# Machine-learning estimates for materials that may not exist

Formula & Symmetry & Functional & Estimated energy band gap [eV] \\
\hline
triclinic Sr$_{6}$Ac$_{3}$Pa$_{2}$VO$_{18}$ & P1, no. 1 & ML-PBE0 & 4.66 \\